| Crystal | Symmetry | Case | Method | Remark | Result |
|---|---|---|---|---|---|
| CaFe10Ni6Ge2Au6 | No. 123 | - | ML-r2SCAN | - | unscreened plasma frequency 4.15 eV |
| Sc3GeTe2 | No. 71 | - | ML-r²SCAN+rVV10 | - | formation energy per atom -1.26 eV atom⁻¹ |
| amorphous Nb64Te36 oxide | - | - | ML-r²SCAN with HSE06's shift | a learned potential made the glass; this method failed a lab check | estimated Tauc gap 3.77 eV |
| Hf5N4 | No. 149 | - | ML-r2SCAN | - | shear elastic modulus 136 GPa |
| 1L BiOBr contacted by NbN(100) | - | - | ML-r²SCAN+rVV10 | - | ideal work of separation (unrelaxed) 0.69 J/m^2 |
| monolayer MoSSe (Se side down) on HfTe2 | - | - | ML-r²SCAN+rVV10 | - | ideal work of separation (unrelaxed) 0.26 J/m^2 |
| lisiguangite (BiCuPtS3) | - | (010) face, from the bulk band edges | ML-HSE06 | - | VBM depth below vacuum 5.69 eV |
| MgZr4N5 | No. 87 | - | ML-PBEsol | - | electrical resistivity at 300 K 15.8 micro-ohm cm |
| Nb3Al gate electrode on amorphous HfO2, with 7 interfacial O atoms per nm² | - | - | ML-r2SCAN | a learned potential made the glass; this method failed a lab check | effective work function (EWF) 4.03 eV |
| Lu3Mn2Si3 | No. 63 | - | ML-r2SCAN | - | estimated E_gap 0.00 eV |
| CsCuRhF6 | No. 74 | - | ML-HSE06 | - | electronic part of the relative permittivity (εel) 2.60 |
| BeMo2O4(AsO4)2 | No. 14 | - | ML-r2SCAN | - | static εr 8.4 |
| Ho2SiO4Se | No. 57 | - | ML-r2SCAN | - | electron effective mass 1.37 m_0 |
| amorphous Al-Si-O-N (cation ratio Al:Si = 57:43, N/(N+O) = 0.2) | - | - | ML-r2SCAN | a learned potential made the glass | formation energy E_f -2.60 eV atom⁻¹ |
| ZrNi2Ga/ZnO(000-1) interface | - | - | ML-r²SCAN with HSE06 band edges | this method failed a lab check | φBn 0.10 eV |
| VMn2ScC2 | No. 194 | - | ML-r2SCAN | - | unscreened plasma frequency 2.52 eV |
| amorphous Si–As–Se (18 at.% Si, 31 at.% As and 51 at.% Se) | - | - | an ML model of a learned potential | - | mass density (ρ) 3.61 g cm⁻³ |
| Ba2Sr4Ge2SbAu | P-1 | - | ML-r2SCAN | - | static εr 24.6 |
| amorphous Zn58S28Nb14 oxide | - | - | ML-r²SCAN+rVV10 | a learned potential made the glass | modulus of elasticity 65 GPa |
| Bi7Nb3O18 | No. 1 | - | ML-r²SCAN+rVV10 | - | estimated E_gap 2.53 eV |
| La2SiO4 | No. 1 | O diffusion via vacancies, ion charge: -2, path: the easiest | ML-r²SCAN on a learned potential's paths | - | diffusion energy barrier 0.95 eV |
| MgZn7 | No. 225 | - | ML-r2SCAN | - | electrical resistivity at 300 K 5.8 micro-ohm cm |
| Hf2GeSi3 | No. 5 | Ge–Hf antisite pair, charge: 0 | ML-r2SCAN | - | energy cost of swapping two nearby atoms 3.28 eV |
| Y/3C-SiC(100) interface | - | - | ML-r²SCAN with HSE06 band edges | this method failed a lab check | φBn 0.42 eV |